Properties predicted by machine learning for materials that may not exist (not first-principles results)

- amorphous SiO2–Y2O3–HfO2 (73.2 mol% SiO2, 9.3 mol% Y2O3, 17.5 mol% HfO2): ML-r²SCAN+rVV10 (remark: a learned potential made the glass) mass per unit volume 3.82 g/cm³
- amorphous In22Si26Te52 (at.%): ML-r²SCAN+rVV10 (remark: a learned potential made the glass) mass per unit volume 4.92 g/cm³